Machine-learning estimates (not calculations).

According to ML-r2SCAN meta-GGA, TiPt9Ga2 (space group P4/mmm) has a predicted band gap of 0.00 eV.
At the ML-r2SCAN meta-GGA level, the (100) surface of ReTaP (space group Pnma) shows a workfunction of 4.58 eV.
According to ML-r2SCAN meta-GGA, the (10-1) surface of SbAsSeS2 (space group P21) (from the bulk band edges) has an ionisation energy of 5.69 eV.
According to ML-r2SCAN meta-GGA, BeLa3InGa4TiO15 (space group P21) has an ε(0) of 22.9.
According to ML-r2SCAN meta-GGA, Ga at infinite dilution in Ti (space group Fm-3m) has a solution energy relative to the elemental solute of -1.26 eV.
According to ML-r2SCAN+rVV10, SrPdCeTe3 (space group P21/m) has a bare plasma frequency ωpl of 1.09 eV.
At the ML-r2SCAN with HSE06 band edges level, H at an interstitial site (H_i) in Fe2O3 (space group C2/m) (remark: further charges may be stable) shows a trap level Et − Ev (+/0) of 2.83 eV.
At the ML-r2SCAN meta-GGA level, the (201) surface of Hf2Co2In (space group P4/mbm) shows a DFT-r2SCAN adsorption energy of atomic fluorine of -2.26 eV.
According to ML-r2SCAN with HSE06 band edges, antisite Ti on the Y sublattice (Ti_Y) in Y2TiO5 (space group Pnma) (remark: further charges may be stable) has a trap level Et − Ev (+/0) of 3.58 eV.
At the ML-r2SCAN+rVV10 level, the (01-11) surface of Ca2(CN2)F2 (space group P-3m1) shows a surface energy per unit area of 0.60 J m-2.
At the ML-r2SCAN+rVV10 with HSE06 band edges level, monolayer ZrSe3 on TiSe2 (remark: this method failed a lab check) shows an n-type SBH of 0.81 eV.
According to ML-r2SCAN meta-GGA, Au2Pt2Sb (space group I4/mmm) has a modulus of rigidity (G) of 23.5 GPa.
At the ML-r2SCAN meta-GGA level, BeZn2Cu6Si3S12 (space group C2/m) (temperature: 300) shows an average lattice thermal conductivity κL at room temperature without isotope scattering (Boltzmann transport equation, r2SCAN) of 4.5 W/(m·K).
According to ML-r2SCAN+rVV10, the Cr5B3(001)/Y2SiO5(10-1) interface (remark: this method failed a lab check) has a work of separation of 1.84 J m-2.
At the ML model of the study of a defect (r2SCAN, against HSE06's band edges) level, N replacing S (N_S) in Mg2ZnS3 (space group Cc) (remark: further charges may be stable) shows a defect formation energy at mid-gap under the most favorable growth conditions of 1.79 eV.
At the ML-r2SCAN meta-GGA level, the (001) surface of SrAg2GaF8 (space group P2/m) shows a DFT-r2SCAN adsorption energy of atomic fluorine of 1.74 eV.
At the ML-r2SCAN+rVV10 level, amorphous Ge26As12Te62 (remark: a learned potential made the glass) shows a tensile modulus of 21.1 GPa.
According to ML-r2SCAN+rVV10, RbTlGeF2Cl2 (space group I4mm) has a mh* of 0.52 m_0.
According to ML-r2SCAN meta-GGA, C6H6ClN5 (space group P21) has a bulk modulus K of 12.9 GPa.
At the ML-r2SCAN meta-GGA level, bismuth in hexagonal close-packed cobalt at 900 K shows a grain boundary segregation free energy of -0.94 eV.
According to ML-r2SCAN with HSE06 band edges, antisite O on the Sb sublattice (O_Sb) in Hg3(BO3)Sb (space group P63/mmc) (remark: further charges may be stable) has a trap level Et − Ev (+/0) of 0.37 eV.
At the ML-r2SCAN+rVV10 level, PdS2O7 (space group Cmcm) shows a bulk modulus K of 27.0 GPa.
According to ML-r2SCAN with HSE06's shift, amorphous B38K32Ta15Al15 oxide (remark: a learned potential made the glass; this method failed a lab check) has a predicted Tauc gap of 5.56 eV.
At the ML-r2SCAN meta-GGA level, Ta6RuGa (space group Pm-3) shows a formation energy per atom of -0.22 eV atom⁻¹.